Machine-learning estimates, not calculations

ML-predicted r²SCAN run on hexagonal SiC (space group P63mc), interstitial As diffusion, 4H, q=-1 finished: migration barrier = 1.8 eV